A fitted model's guesses for materials that may not exist

LiGaC2O6 (R-3, rhombohedral) by ML-r²SCAN (remark: without LO-TO splitting) → highest-frequency Γ mode without LO–TO splitting 1486 1/cm
GaBi3B8Sb12 (Cc) by ML-r2SCAN+rVV10 (remark: without LO-TO splitting) → highest-frequency Γ mode without LO–TO splitting 804 1/cm
YRb2IO6 (R-3m, rhombohedral) by ML-r2SCANh (remark: without LO-TO splitting) → highest-frequency Γ mode without LO–TO splitting 794 1/cm
Dy3GaO6 (Cmc21) by ML-r2SCAN+U (remark: without LO-TO splitting) → highest-frequency Γ mode without LO–TO splitting 676 1/cm
Ag2N4K12MoO4 (P-42_1c, tetragonal) by ML-r2SCAN+rVV10 (remark: without LO-TO splitting) → highest-frequency Γ mode without LO–TO splitting 884 1/cm
Mn2InO7P (R-3m, rhombohedral) by ML-r2SCAN+U (remark: without LO-TO splitting) → highest-frequency Γ mode without LO–TO splitting 1064 1/cm
BaSr2AsP2H3O12 (P-1) by ML-r²SCAN (remark: without LO-TO splitting) → highest-frequency Γ mode without LO–TO splitting 3302 1/cm
Sc2Hf6YNa3S18 (P-1, triclinic) by ML-r²SCAN (remark: without LO-TO splitting) → highest-frequency Γ mode without LO–TO splitting 353 1/cm
GaAuO2 (P6_3/mmc, hexagonal) by ML-r²SCAN (remark: without LO-TO splitting) → highest-frequency Γ mode without LO–TO splitting 708 1/cm
MoMg2O4 (Pbca, orthorhombic) by ML-r2SCAN+U (remark: without LO-TO splitting) → highest-frequency Γ mode without LO–TO splitting 735 1/cm
BaTi2F11 (Ima2) by ML-r²SCAN (remark: without LO-TO splitting) → highest-frequency Γ mode without LO–TO splitting 672 1/cm
AgYSe2 (Cm, monoclinic) by ML-r2SCANh (remark: without LO-TO splitting) → highest-frequency Γ mode without LO–TO splitting 202 1/cm